Machine-learning estimates, not calculations

## θ-Al2O3, Zr in place of one Al atom beside a Be atom occupying an Al site
ML-predicted HSE06 results
binding energy (positive if they attract) (Be_Al(-1) + Zr_Al(+1) → Be_Al–Zr_Al(0)): 0.75 eV

## 4H-SiC, nearest-neighbor pair of a N_i interstitial and fluorine in place of one silicon atom
ML-predicted HSE06 results
binding energy of the pair in charge state +1: 3.32 eV

## molybdenite (MoS2) (P63/mmc), Nb on the Mo sublattice and a single Re atom replacing Mo on neighbouring sites
ML-estimated HSE06 results
E_B (neutral): 1.35 eV

## zinc-blende BAs, one Sc atom in place of a host B atom as a nearest neighbour of an interstitial As atom
ML-estimated HSE06 results
binding energy when E_F lies at mid-gap: 0.43 eV

## wurtzite GaN, P in place of one Ga atom next to P at a N site
estimated HSE06 results
binding energy with the Fermi level at the valence band's top: 0.3 eV

## monoclinic HfO2, substitutional Ta on the Hf site next to the Cu_i defect
ML-predicted HSE06 results
defect-pair binding energy for Ta_Hf(-1) + Cu_i(-1) → Ta_Hf–Cu_i(-2): 0.28 eV

## rutile TiO2 (P42/mnm), B occupying one Ti site and the Li-on-Ti substitution side by side
ML-predicted HSE06 results
pair binding energy at total charge -4: 0.07 eV

## zinc-blende InP, nearest-neighbor pair of a Be atom at an interstitial site and substitutional Mn on the In sublattice
estimated HSE06 results
pair binding energy at total charge +1: 1.08 eV

## C (Fd-3m), Cl on C's site next to interstitial Cu
ML-estimated HSE06 results
reaction energy gain for Cl_C(-1) + Cu_i(-1) → Cl_C–Cu_i(-2): 3.43 eV

## α-quartz SiO2, Lu_Si substitution paired with Na replacing a Si atom
surrogate HSE06 results
pair binding energy (Lu_Si(-1) + Na_Si(-1) → Lu_Si–Na_Si(-2)): 1.13 eV

## sinoite (Si2N2O), Ga substituting for O paired with Te substituting for O
ML-predicted HSE06 results
binding energy associated with Ga_O(+2) + Te_O(+1) → Ga_O–Te_O(+3): 0.7 eV

## monoclinic ZrO2, substitutional Ca on the Zr sublattice next to substitutional Mn on the Zr sublattice
ML-estimated HSE06 results
binding energy with the Fermi level at the conduction band's bottom: -0.69 eV